Rough figures, taken from calculations and perturbed at random.

Entry for O in place of As at the interface of In0.5Al0.5As on In0.5Ga0.5As(001) (1.44×10¹⁴ per cm²): approximate HSE06 substitutional impurity energy on the arsenic site in the bulk region of In0.5Al0.5As, referenced to the principal interface site = 0.03 eV.
Note on a substitutional As impurity (Ge or Si site) at the Si0.75Ge0.25-on-Si(001) interface (1.69×10¹⁴ per cm²) (remark: the alloy is an ordered stand-in): substitutional impurity energy in the bulk of the silicon, referenced to the principal interfacial site with approximate r²SCAN is 0.01 eV.
For a system consisting of substitutional Mn on the Ga or In site at the In0.5Ga0.5As/InP(001) heterointerface (1.43×10¹⁴ per cm²), the approximate r²SCAN substitutional impurity energy on the gallium site in the bulk region of In0.5Ga0.5As, referenced to the principal interface site is -0.04 eV.
What does approximate r²SCAN give for the substitutional impurity energy on the arsenic site in the bulk region of In0.5Ga0.5As, referenced to the principal interface site of the P-on-As substitutional defect at the interface of In0.5Al0.5As on (001)-oriented In0.5Ga0.5As (1.44×10¹⁴ per cm²)? 0.0 eV.
Note on a substitutional Se impurity (Ge or Si site) at the Si0.5Ge0.5-on-Si(111) interface (1.95×10¹⁴ per cm²) (remark: the alloy is an ordered stand-in): substitutional impurity energy in the bulk of the silicon, referenced to the principal interfacial site with approximate r²SCAN is 0.0 eV.
The approximate HSE06 value of the substitutional impurity energy on the silicon site in the bulk region of Si0.5Ge0.5, referenced to the principal interface site for Zn in place of Ge or Si at the interface of Si0.5Ge0.5 on Si(001) (1.69×10¹⁴ per cm²) (remark: the alloy is an ordered stand-in) is about -0.10 eV.
The approximate r²SCAN result for the energy on the substitutional site in the first atomic layer of Ge relative to the main interface site of Si0.5Ge0.5 on Ge(001) with a substitutional P impurity (Ge or Si site) at the interface (1.55×10¹⁴ per cm²) (remark: the alloy is an ordered stand-in) is about 0.1 eV.
For Sb_Ge at the GaAs/Ge(110) heterointerface (1.46×10¹⁴ per cm²), the relative energy when replacing Ge in the 4th Ge atomic layer (main interface site taken as zero) expected from approximate r²SCAN is 0.0 eV.
